Machine-learning estimates, not calculations

Crystal  Method  Remark  Result
film of Cmcm CrB(010) on Pm-3m TbHg(100)  estimated r2SCAN+rVV10  -  ideal work of separation (W_sep) 3.84 J/m²
film of R-3m Bi2Te3(0001) on I41/amd ThCl4(100)  estimated r2SCAN+rVV10  -  ideal work of separation (W_sep) 0.16 J/m²
film of R-3m NaErS2(10-14) on R-3m Sr2NBr(10-11)  estimated r2SCAN+rVV10  -  ideal work of separation (W_sep) 0.6 J/m²
film of P63/mmc Nb4AlC3(0001) on Fm-3m Al(100)  estimated r2SCAN+rVV10  -  ideal work of separation (W_sep) 4.01 J/m²
I41/amd Mg2NF(101) on C2/m AlNbO4(001)  estimated r2SCAN+rVV10  -  ideal work of separation (W_sep) 1.14 J/m²
film of Pm-3m YbIn(110) on P21/c MoO2(100)  estimated r2SCAN+rVV10  -  ideal work of separation (W_sep) 2.04 J/m²
film of P21/m HfS3(001) on Imma BaPbO3(100)  estimated r2SCAN+rVV10  -  ideal work of separation (W_sep) 0.7 J/m²
film of Pm-3m YB6(110) on C2/m TaAs2(20-1)  estimated r2SCAN+rVV10  -  ideal work of separation (W_sep) 1.89 J/m²
Pt(111)–N-terminated ε-Fe2N-structured Ta2N(0001) interface  estimated r2SCAN+rVV10  this method has passed no lab check, and failed one on pairs that react  separation work 2.52 J/m²
Pm-3m Ni3Ge(111) on I4/mcm Ta2Si(112)  estimated r2SCAN+rVV10  -  ideal work of separation (W_sep) 4.5 J/m²
film of Pnma NiSi(001) on Pnma Ni3B(010)  estimated r2SCAN+rVV10  -  ideal work of separation (W_sep) 4.71 J/m²
Au(001)–rock salt-structured HfC(001) interface  estimated r2SCAN+rVV10  this method has passed no lab check, and failed one on pairs that react  separation work 1.99 J/m²
film of Pm-3m ZrRu(100) on P63/mmc Dy(10-11)  estimated r2SCAN+rVV10  -  ideal work of separation (W_sep) 3.88 J/m²
I-42d MgSiAs2(110) on P63mc BeO(10-10)  estimated r2SCAN+rVV10  -  ideal work of separation (W_sep) 0.98 J/m²
Pnma Pd3B(010) on Fd-3m ScNi2(111)  estimated r2SCAN+rVV10  -  ideal work of separation (W_sep) 3.68 J/m²
Pm-3m TiRe(100) on Fd-3m NdMg2(100)  estimated r2SCAN+rVV10  -  ideal work of separation (W_sep) 3.6 J/m²
film of Fm-3m Ag(111) on Fm-3m ScB12(111)  estimated r2SCAN+rVV10  -  ideal work of separation (W_sep) 2.42 J/m²
La(001)–Sr-terminated orthorhombic perovskite-structured SrSnO3(010) interface  estimated r2SCAN+rVV10  this method failed a lab check: a work of adhesion's change between two substrates  separation work 1.27 J/m²
film of Imm2 Cu2SnTe3(101) on Pmn21 Cu2MgSiS4(010)  estimated r2SCAN+rVV10  this method failed a lab check: work of separation  ideal work of separation (W_sep) 0.58 J/m²
film of P-6m2 WN(0001) on Pm-3m LuPd(111)  estimated r2SCAN+rVV10  -  ideal work of separation (W_sep) 5.06 J/m²
Fm-3m LaMg3(100) on Pnma IrGe(001)  estimated r2SCAN+rVV10  -  ideal work of separation (W_sep) 2.91 J/m²
film of P4132 Ta3Al2C(100) on Ibam Ba2ZnBi2(010)  estimated r2SCAN+rVV10  this method failed a lab check: work of separation  ideal work of separation (W_sep) 1.66 J/m²
film of Fm-3m YSe(100) on I4/mmm Rb2CaH4(001)  estimated r2SCAN+rVV10  this method failed a lab check: work of separation  ideal work of separation (W_sep) 0.31 J/m²
film of Fd-3m ZrW2(110) on P-62m TaN(10-11)  estimated r2SCAN+rVV10  -  ideal work of separation (W_sep) 4.09 J/m²
film of I4/mcm Ta2Ni(110) on Pm-3m YMg(110)  estimated r2SCAN+rVV10  -  ideal work of separation (W_sep) 3.21 J/m²
Al(111)–α-MoB-structured MoB(112) interface  estimated r2SCAN+rVV10  this method has passed no lab check, and failed one on pairs that react  separation work 3.07 J/m²
Pb(001) on NaCl(001) (rock salt structure)  estimated r2SCAN+rVV10  this method failed a lab check: a work of adhesion's change between two substrates  separation work 0.23 J/m²
Im-3m Cs(110) on Fm-3m CdF2(110)  estimated r2SCAN+rVV10  this method failed a lab check: work of separation  ideal work of separation (W_sep) 1.17 J/m²
film of I4/mcm CuAl2(101) on Fm-3m Ir2P(100)  estimated r2SCAN+rVV10  -  ideal work of separation (W_sep) 5.17 J/m²
film of Cmcm ZrSi2(010) on R-3m RbNdO2(0001)  estimated r2SCAN+rVV10  this method failed a lab check: work of separation  ideal work of separation (W_sep) 0.58 J/m²
film of Pnna BiNbO4(010) on C2/c Nb2O5(100)  estimated r2SCAN+rVV10  -  ideal work of separation (W_sep) 0.62 J/m²
film of I41/amd Sn(110) on I-42m Ag2BaGeS4(110)  estimated r2SCAN+rVV10  this method failed a lab check: work of separation  ideal work of separation (W_sep) 1.05 J/m²